ML-DFT (r2SCAN) predicts that the Si(001)–ScCu₂Ga interface, with segregated C has an interface energy per unit area of 0.53 J/m^2. ML-hybrid DFT (HSE06) predicts that Sc5RhSe8 [Immm] has a predicted band-gap energy of 0.76 eV. ML-DFT (r2SCAN) predicts that Mn₂LaP₄ [I4/mmm, no. 139] (remark: without LO-TO splitting) has a top zone-centre optical mode of 402 1/cm. ML-HSE06 with spin–orbit coupling predicts that GaSb/In0.6875Ga0.3125P on GaAs(001) (remark: this method failed a lab check) has a conduction band lineup (In₀.₆₈₇₅Ga₀.₃₁₂₅P measured from GaSb) of -0.16 eV. ML-hybrid DFT (HSE06) gives MoSr₂O₅ [Pna2₁, no. 33] an optical permittivity ε_opt of 3.82. ML-HSE06 with spin–orbit coupling gives the interface of In₀.₁₈₇₅Al₀.₈₁₂₅As with In₀.₁₂₅Ga₀.₈₇₅As₀.₈₇₅P₀.₁₂₅, (001) orientation, at the in-plane lattice constant of GaAs (remark: this method failed a lab check) a conduction band lineup (In₀.₁₂₅Ga₀.₈₇₅As₀.₈₇₅P₀.₁₂₅ measured from In₀.₁₈₇₅Al₀.₈₁₂₅As) of -0.23 eV. ML-DFT (r2SCAN) predicts that LaSbP₂O₁₂Se [Cc, no. 9] has a valence-band hole effective mass of 5.3 m_0. ML-PBEsol with spin–orbit coupling gives Sn₅Ca [P6/mmm, no. 191] an electron-phonon resistivity at 300 K of 24.8 micro-ohm cm. ML-DFT (r2SCAN) gives CrIn₃Mg₂S₈ [R3̄m, no. 166] (temperature: 300) a Tr(κ_L)/3 of the isotopically pure material at 300 K (BTE, r2SCAN functional) of 7.4 W/(m·K). ML-r²SCAN with hybrid band edges gives a film of Ti₀.₆Si₀.₄O₁.₇₁N₀.₁₉ on 4H-SiC (remark: a learned potential made the glass; this method failed a lab check) a conduction band discontinuity (barrier for electrons) of 0.24 eV. ML-DFT (r2SCAN) predicts that CoSi deposited on HfO₂, with 7 interfacial O atoms per nm² (remark: a learned potential made the glass; this method failed a lab check) has a metal gate effective work function of 4.52 eV. ML-DFT (r2SCAN) gives an isolated P solute atom in body-centered cubic Mo a ΔH_sol (elemental solute reference) of -0.04 eV. ML-hybrid DFT (HSE06) predicts that amorphous Sb₀.₇Te₀.₃ (remark: a learned potential made the glass) has a predicted bandgap without tail states of 1.13 eV. ML-hybrid DFT (HSE06) gives MgZnS2 [I-42d] an optical permittivity ε_opt of 4.40. ML-DFT-PBEsol gives PtRuMnHf [F4̄3m, no. 216] an electron-phonon resistivity at 300 K of 13.9 micro-ohm cm. ML-r²SCAN with HSE06's shift predicts that amorphous Ga₃₃Ge₄₉Sn₁₈ (remark: a learned potential made the glass; this method failed a lab check) has a predicted band gap energy by the Tauc method of 0.40 eV. ML-DFT (r2SCAN) predicts that Cu₃Ca₂Ba₃Ge₄ [P4̄2m, no. 111] has an ω_p of 2.43 eV. ML-r²SCAN+U predicts that PrMnC₂O₆ [R3̄, no. 148] (at 300 K) has a monoisotopic lattice thermal conductivity of 2.10 W/(m·K). ML-r²SCAN+rVV10 with HSE06 band edges gives a cubic Al(111) contact to cubic Rb₂S(111), fit 2 (remark: this method failed a lab check) an n-type Schottky barrier of 2.13 eV. ML-DFT (r2SCAN) predicts that crystalline W3TiN4 on amorphous HfSiO4 (remark: a learned potential made the glass; this method failed a lab check) has a metal gate effective work function of 5.05 eV. ML-DFT (r2SCAN) predicts that LaPd3 on In2AsP(001) has an interface energy per unit area of -0.07 J/m^2. ML-DFT (r2SCAN) predicts that Fe₆Ga₂Sb₃AsO₂₂ [Cmmm, no. 65] has a predicted band-gap energy of 1.38 eV. ML-DFT-PBEsol gives Mo₁₁Ta₅ [P1, no. 1] a heat of formation of -0.13 eV atom⁻¹. ML-DFT (r2SCAN) predicts that NiSr₂GeO₆ [P2₁/c, no. 14] (remark: without LO-TO splitting) has a top zone-centre optical mode of 715 1/cm. ML-r²SCAN+rVV10 predicts that ThTl₂Br₄Cl₂ [C2/m, no. 12] has a predicted band-gap energy of 3.93 eV. ML-G0W0 with spin-orbit coupling predicts that KBa3SiS3 [Pban] has a predicted band-gap energy of 1.77 eV. ML-r²SCAN+rVV10 predicts that amorphous Na₂₄Sb₁₇Se₄Te₅₅ (remark: a learned potential made the glass) has a formation energy per atom of -0.22 eV atom⁻¹. ML-DFT (r2SCAN) gives the Al–In exchange defect in AlIn₄ [P4/nbm, no. 125] (charge: 0) an energy required to interchange two atoms on nearby lattice sites of 0.15 eV. ML-DFT (r2SCAN) gives the AlN(0001̄)–ZrSi₂ interface an interface energy per unit area of 1.74 J/m^2. ML-r²SCAN+rVV10 predicts that amorphous Si50Ge15Te35 (remark: a learned potential made the glass) has a density of 4.16 g cm⁻³. ML-r²SCAN+rVV10 predicts that the tetragonal Gd₂BiO₂(001)/cubic BaS(100) interface (remark: this method failed a lab check) has an ideal work of separation (W_sep) of 0.90 J/m^2. ML-DFT (r2SCAN) predicts that Ba19Zr2O21 [Imma] has a predicted band-gap energy of 0.00 eV.